Calculated results with some random noise added

At the approximate DFT-HSE06 level, Sc on Hf's site next to Sr on Hf's site in HfZrO4 (space group Pc) (an ordered alloy) shows an E_b for Sc_Hf[-1] + Sr_Hf[0] → (Sc_Hf-Sr_Hf)[-1] (energy cost of separating the pair) of 0.08 eV.

At the approximate DFT-HSE06 level, the (La_Al–Hf_Al) defect complex in alpha-Al2O3 (space group #167) shows an E_b for neutral pair from neutral constituents (energy cost of separating the pair) of 0.62 eV.

According to approximate DFT-HSE06, the (Sn_Hf–Ca_Hf) defect complex in monoclinic HfO2 (remark: some electrons of Ca_Hf–Sn_Hf(-4) may be the host's own) has an E_b for Ca_Hf[-2] + Sn_Hf[-2] → (Ca_Hf-Sn_Hf)[-4] (energy cost of separating the pair) of -0.65 eV.

According to approximate DFT-HSE06, N on O's site next to a vacancy of Y in cubic Y2O3 (space group Ia-3) has an E_b for N_O[+2] + V_Y[0] → (N_O-V_Y)[+2] (energy cost of separating the pair) of 5.83 eV.

According to approximate DFT-HSE06, the (H_i–C_i) defect complex in diamond cubic Si has an E_b for neutral pair from neutral constituents (energy cost of separating the pair) of 2.32 eV.

According to approximate DFT-HSE06, the (Si_Al–Li_Al) defect complex in w-AlN has an E_b for Li_Al[-1] + Si_Al[+1] → (Li_Al-Si_Al)[0] (energy cost of separating the pair) of 0.41 eV.

According to approximate DFT-HSE06, the (Ti_Si–S_C) defect complex in 4H-SiC has an E_b for E_F at the CBM (energy cost of separating the pair) of 1.96 eV.

At the approximate DFT-HSE06 level, the (H_i–Fe_Ga) defect complex in beta-Ga2O3 shows an E_b for Fe_Ga[0] + H_i[+1] → (Fe_Ga-H_i)[+1] (energy cost of separating the pair) of -0.16 eV.

According to approximate DFT-HSE06, the (P_Si–P_Si) defect complex in quartz (SiO2) (space group #154) (remark: the host may rearrange around P_Si–P_Si(0)) has an E_b for neutral pair from neutral constituents (energy cost of separating the pair) of 3.18 eV.

According to approximate DFT-HSE06, the (H_i–F_N) defect complex in wurtzite GaN has an E_b for F_N[+2] + H_i[+1] → (F_N-H_i)[+3] (energy cost of separating the pair) of -0.67 eV.